Surrogate-model predictions

We ran ML-r²SCAN+rVV10 on silver gallium sulfide (101) [I-42d] on top of zinc gallate (100) [Fd-3m] and found that its separation work is 1.32 J m-2.
When YRh2(111) [Fd-3m] on top of PtTe(0001) [R-3m] is calculated with ML-r²SCAN+rVV10, the separation work is 2.05 J m-2.
When Pt3Sn(111) bonded to N-terminated ε-TaN-structured tantalum nitride (11−21) is calculated with ML-r²SCAN+rVV10 (remark: this method has passed no lab check, and failed one on pairs that react), the ideal work of separation (W_sep) is 2.45 J m-2.
We ran ML-r²SCAN+rVV10 on niobium nitride (100) [Fm-3m] on top of platinum(II) sulfide (100) [P4_2/mmc] (remark: this method failed a lab check: work of separation) and found that its separation work is 1.79 J m-2.
We ran ML-r²SCAN+rVV10 on zinc(0001) bonded to lithium chloride (110) (remark: this method failed a lab check: a work of adhesion's change between two substrates) and found that its ideal work of separation (W_sep) is 0.33 J m-2.
When ditantalum silicide (101) [I4/mcm] on top of AgCu2PS4(010) [Pmn2_1] is calculated with ML-r²SCAN+rVV10 (remark: this method failed a lab check: work of separation), the separation work is 2.48 J m-2.
We ran ML-r²SCAN+rVV10 on cadmium bromide (0001) [P6_3mc] [4H polytype] on top of Zr2N2S(0001) [P6_3/mmc] and found that its separation work is 0.25 J m-2.
We ran ML-r²SCAN+rVV10 on barium(110) bonded to Y-terminated yttrium diboride (0001) (remark: this method has passed no lab check, and failed one on pairs that react) and found that its ideal work of separation (W_sep) is 1.14 J m-2.
We ran ML-r²SCAN+rVV10 on ScNi2(110) [Fd-3m] on top of ZrW2(110) [Fd-3m] and found that its separation work is 4.77 J m-2.
When yttrium sesquicarbide (110) [I-43d] on top of indium arsenide (110) [F-43m] is calculated with ML-r²SCAN+rVV10 (remark: this method failed a lab check: work of separation), the separation work is 1.62 J m-2.
When ruthenium aluminide (100) [Pm-3m] on top of palladium sulfide (001) [P4_2/m] is calculated with ML-r²SCAN+rVV10 (remark: this method failed a lab check: work of separation), the separation work is 3.49 J m-2.
When CaAg(001) [Cmcm] on top of hafnium(10-10) [P6_3/mmc] is calculated with ML-r²SCAN+rVV10, the separation work is 2.1 J m-2.
When Cmcm InPO4(010) on Pmn21 AgCd2GaS4(110) is calculated with ML-r²SCAN+rVV10, the separation work is 0.65 J m-2.
We ran ML-r²SCAN+rVV10 on PtSn2(110) [Fm-3m] on top of SrGa4(112) [I4/mmm] and found that its separation work is 1.22 J m-2.
We ran ML-r²SCAN+rVV10 on Pt2Te3(0001) [R-3m] on top of TaVO5(010) [Pnma] (remark: this method failed a lab check: work of separation) and found that its separation work is 0.28 J m-2.
When P63/mmc Hf(10-10) on P-3m1 La2O2S(0001) is calculated with ML-r²SCAN+rVV10 (remark: this method failed a lab check: work of separation), the separation work is 1.89 J m-2.